Estimates for ideal, clean interfaces

compound  theory  remark  result
P-62m Pd2Si(0001) on 6H SiC(0001)B  ML-estimated r²SCAN+rVV10  this method failed a lab check: work of separation  work per unit area to separate the interface into two free surfaces 3.8 J/m2
Ba₃SnO (100) [Pm3̄m]/CoS₂ (100) [Pa3̄] junction  ML-estimated r²SCAN+rVV10  -  work per unit area to separate the interface into two free surfaces 2 J/m2
Li (111) [Im3̄m]/Pr₂O₃ (0001) [P3̄m1] junction  ML-estimated r²SCAN+rVV10  this method failed a lab check: work of separation  work per unit area to separate the interface into two free surfaces 1 J/m2
Pm-3m NbIr3(111) on P63/mmc Ti3AlC2(0001)  ML-estimated r²SCAN+rVV10  -  work per unit area to separate the interface into two free surfaces 5.5 J/m2
AlB₂ (0001) [P6/mmm]/TiAlN₂ (001) [P4/mmm] [rock salt (100)] junction  ML-estimated r²SCAN+rVV10  -  work per unit area to separate the interface into two free surfaces 2.8 J/m2
LiAlGe (110) [F4̄3m]/LaSb₅O₁₂ (101̄4) [R3̄m] junction  ML-estimated r²SCAN+rVV10  -  work per unit area to separate the interface into two free surfaces 1.7 J/m2
R-3c NdAlO3(0001) on R-3m Cs2O(0001)  ML-estimated r²SCAN+rVV10  -  work per unit area to separate the interface into two free surfaces 0.6 J/m2
LaS (100) [Fm3̄m]/V (110) [Im3̄m] junction  ML-estimated r²SCAN+rVV10  -  work per unit area to separate the interface into two free surfaces 2.1 J/m2
Pm-3m FeCo(110) on Pnma SrZrO3(001)  ML-estimated r²SCAN+rVV10  this method failed a lab check: work of separation  work per unit area to separate the interface into two free surfaces 1.7 J/m2
PdHg (111) [P4/mmm]/K₂HgO₂ (001) [I4/mmm] junction  ML-estimated r²SCAN+rVV10  this method failed a lab check: work of separation  work per unit area to separate the interface into two free surfaces 0.6 J/m2
TaN (112̄0) [P6̄2m]/CaCN₂ (011̄2) [R3̄m] junction  ML-estimated r²SCAN+rVV10  this method failed a lab check: work of separation  work per unit area to separate the interface into two free surfaces 0.9 J/m2
I41/amd YSi2(103) on Fm-3m Pb(100)  ML-estimated r²SCAN+rVV10  -  work per unit area to separate the interface into two free surfaces 0.9 J/m2
I4/mcm RbN3(001) on Fm-3m PbS(110)  ML-estimated r²SCAN+rVV10  -  work per unit area to separate the interface into two free surfaces 0.4 J/m2
Pd (110) [Fm3̄m]/Sr₂PdO₃ (001) [Immm] junction  ML-estimated r²SCAN+rVV10  this method failed a lab check: work of separation  work per unit area to separate the interface into two free surfaces 1.6 J/m2
Nb₃Sn (111) [Pm3̄n]/YH₂ (111) [Fm3̄m] junction  ML-estimated r²SCAN+rVV10  -  work per unit area to separate the interface into two free surfaces 2.1 J/m2
Fm-3m YH2(110) on P63/mmc K3As(10-10)  ML-estimated r²SCAN+rVV10  this method failed a lab check: work of separation  work per unit area to separate the interface into two free surfaces 0.9 J/m2
Pd (100) [Fm3̄m]/Ca₃Ti₂O₇ (110) [Cmc2₁] junction  ML-estimated r²SCAN+rVV10  this method failed a lab check: work of separation  work per unit area to separate the interface into two free surfaces 1.1 J/m2
Ar (100) [Fm3̄m]/Sr₂In₂O₅ (100) [Ima2] junction  ML-estimated r²SCAN+rVV10  -  work per unit area to separate the interface into two free surfaces 0.1 J/m2
P4/mmm MnAl(001) on Fd-3m LaRh2(100)  ML-estimated r²SCAN+rVV10  -  work per unit area to separate the interface into two free surfaces 3.7 J/m2
TiAl₃ (101) [I4/mmm]/Ca (100) [Fm3̄m] junction  ML-estimated r²SCAN+rVV10  -  work per unit area to separate the interface into two free surfaces 1.9 J/m2
Pm-3m TiTc(100) on P63/mmc Hf2S(0001)  ML-estimated r²SCAN+rVV10  -  work per unit area to separate the interface into two free surfaces 5.6 J/m2
F-43m LiZnN(110) on R-3 Ba2BiSbO6(10-14)  ML-estimated r²SCAN+rVV10  -  work per unit area to separate the interface into two free surfaces 1.8 J/m2
Au (111) [Fm3̄m]/YCu₅ (0001) [P6/mmm] junction  ML-estimated r²SCAN+rVV10  -  work per unit area to separate the interface into two free surfaces 3.3 J/m2
YSi₂ (101) [I4₁/amd]/TiAl (110) [P4/mmm] junction  ML-estimated r²SCAN+rVV10  -  work per unit area to separate the interface into two free surfaces 2.7 J/m2
Cmmm Ta5B6(010) on F-43m Li2AgSb(100)  ML-estimated r²SCAN+rVV10  this method failed a lab check: work of separation  work per unit area to separate the interface into two free surfaces 2.2 J/m2
TaS₂ (0001) [P6₃/mmc]/Cu₂SnTe₃ (010) [Imm2] junction  ML-estimated r²SCAN+rVV10  -  work per unit area to separate the interface into two free surfaces 0.3 J/m2
P-3m1 Tm2O2S(0001) on R-3m NaScO2(0001)  ML-estimated r²SCAN+rVV10  -  work per unit area to separate the interface into two free surfaces 0.6 J/m2
P-62m CaP(10-10) on R-3m RbErO2(10-14)  ML-estimated r²SCAN+rVV10  -  work per unit area to separate the interface into two free surfaces 0.9 J/m2
TaN (101̄1) [P6̄m2]/Ti₂GaN (0001) [P6₃/mmc] junction  ML-estimated r²SCAN+rVV10  -  work per unit area to separate the interface into two free surfaces 4.3 J/m2
Ta (110) [Im3̄m]/Mo₅Si₃ (101) [I4/mcm] junction  ML-estimated r²SCAN+rVV10  -  work per unit area to separate the interface into two free surfaces 4.8 J/m2
Sr (001)–C54-structured TiSi₂ (010) interface  ML-estimated r²SCAN+rVV10  this method has passed no lab check, and failed one on pairs that react  reversible work per unit area to separate the interface into two free surfaces 1.8 J/m2
NiBr₂ (0001) [R3̄m]/CdSe (101̄0) [P6₃mc] junction  ML-estimated r²SCAN+rVV10  -  work per unit area to separate the interface into two free surfaces 0.2 J/m2